# Output of a DFT surrogate for real and hypothetical materials

We ran ML-r²SCAN+U on MgFeSiO4 (space group Pnma) and found that its shear modulus is 63 GPa.

When the Na2HgGeSe4(211) surface (space group No. 82) is calculated with ML-DFT (r2SCAN), the ionization potential is 5.4 eV.

When amorphous Al43Sc40Cu17 oxide is calculated with ML-r²SCAN+rVV10 (remark: a learned potential made the glass), the Young's modulus E is 130 GPa.

We ran ML-HSE06 + spin-orbit coupling on the GaP1−xSbx (x = 0.5)/AlxGa1−xAs (x = 0.375) interface, pseudomorphic on GaAs(001) (remark: this method failed a lab check) and found that its valence band step from Al0.375Ga0.625As to GaP0.5Sb0.5 is 0.6 eV.

We ran ML-DFT (r2SCAN) on GaSn2 (space group No. 62) (remark: without LO-TO splitting) and found that its maximum zone-center phonon frequency (no LO-TO splitting) is 173 cm-1.

We ran ML-RPBE on the Ge3GaBi2(100) surface (space group No. 63) and found that its sulfur adsorption energy calculated with the RPBE functional is -0.1 eV.

We ran ML-DFT (r2SCAN) on the interface between crystalline Pd and amorphous HfO2 (remark: a learned potential made the glass; this method failed a lab check) and found that its effective work function is 5.2 eV.

We ran ML-r²SCAN+rVV10 on KBiCdTe3 (space group No. 63) and found that its bulk modulus is 24 GPa.

We ran ML-DFT (r2SCAN) on CoMnTe2 (space group No. 6) and found that its formation energy is -0.2 eV atom⁻¹.

When the Ba2CuTaTe5(11-2) surface (space group No. 14) is calculated with ML-DFT (r2SCAN), the surface energy per unit area is 0.3 J/m^2.

When the Y4CTe3(201) surface (space group No. 65) is calculated with ML-RPBE, the RPBE Ead(CO) is -1.5 eV.

We ran an ML model of a dielectric-dependent hybrid + spin-orbit coupling on the β-AlGaO3/β-(AlxGa1−x)2O3 (x = 0.75) interface, pseudomorphic on β-Ga2O3(−201) (remark: this method failed a lab check) and found that its valence band step from β-Al1.5Ga0.5O3 to β-AlGaO3 is 0.2 eV.

We ran ML-DFT (r2SCAN) on Sr3Hf2TiCuAs6P4 (space group No. 99) and found that its formation energy is -0.9 eV atom⁻¹.

We ran ML-r²SCAN+rVV10 on Ta7BiP (space group Pmmm) and found that its ωp is 3.1 eV.

When Ba2SrSc2As2O11 (space group No. 164) is calculated with ML-DFT (r2SCAN), the predicted bandgap energy is 3.7 eV.

When Sc2HfWOs4 (space group No. 166) is calculated with ML-DFT (r2SCAN), the formation energy is -0.5 eV atom⁻¹.